# A fitted model's guesses for materials that may not exist (not first-principles results)

| formula | symmetry | method | direct absorption onset at α = 10 μm⁻¹ [eV] |
|---|---|---|---|
| monoclinic Sr4Zr4O11 | Pm | ML-r²SCAN+U shifted to the HSE06 gap | 1.5 |
| monoclinic InMgF3 | C2/m | ML-r²SCAN+U+rVV10 shifted to the HSE06 gap | 3.3 |
| GdInF6 | C2 | ML-r²SCAN+rVV10 shifted to the HSE06 gap | 8.7 |
| ZnIn2SiAs4 | I-42m | ML-r²SCAN+rVV10 shifted to the HSE06 gap | 2.4 |
| triclinic PdMgMn4O8 | P1 | ML-r²SCAN+U shifted to the HSE06 gap | 2.4 |
| monoclinic KSr2GaO4 | P2_1/m | ML-r²SCAN shifted to the HSE06 gap | 5.9 |
| Cs2K2CdP2 | R-3m | ML-r²SCAN+rVV10 shifted to the HSE06 gap | 2.5 |
| monoclinic CdHg2Ge3F18 | C2/m | ML-r²SCAN shifted to the HSE06 gap | 6.4 |
| orthorhombic CeI2F | Amm2 | ML-r²SCAN+rVV10 shifted to the HSE06 gap | 5.1 |
| Li11TiP5 | Cm | ML-r²SCAN shifted to the HSE06 gap | 2.2 |
| tetragonal SrSe2 | I4/mcm | ML-r²SCAN shifted to the HSE06 gap | 3.0 |
| monoclinic Ti12Cu4H13S6NO18 | P2_1/c | ML-r²SCAN+rVV10 shifted to the HSE06 gap | 2.4 |
| rhombohedral Sc3InN4 | R-3m | ML-r²SCAN shifted to the HSE06 gap | 3.1 |
| tetragonal HfSnRuO6 | P4_2nm | ML-r²SCAN shifted to the HSE06 gap | 2.8 |
| orthorhombic Sr3Ti2O7 | Fmm2 | ML-r²SCAN shifted to the HSE06 gap | 4.6 |
| tetragonal CdEuH2Br2 | P4mm | ML-r²SCAN shifted to the HSE06 gap | 3.4 |
| monoclinic Tl2Sc2PaSe6 | C2/m | ML-r²SCAN+rVV10 shifted to the HSE06 gap | 3.2 |
| triclinic Ba4TiN4 | P-1 | ML-r²SCAN shifted to the HSE06 gap | 2.5 |
| Mg5TeS4 | C2/m | ML-r²SCAN shifted to the HSE06 gap | 4.3 |
| triclinic C14I14N2O3 | P-1 | ML-r²SCAN+rVV10 shifted to the HSE06 gap | 2.9 |
| Al5H8N4S6 | P-1 | ML-r²SCAN+rVV10 shifted to the HSE06 gap | 5.3 |
| tetragonal CaSmCuO3F | P4/nmm | ML-r²SCAN shifted to the HSE06 gap | 3.5 |
| triclinic CaMg2TeO6 | P1 | ML-r²SCAN+U shifted to the HSE06 gap | 5.6 |
| rhombohedral Rb3La3NpS8 | R-3m | ML-r²SCAN+rVV10 shifted to the HSE06 gap | 4.3 |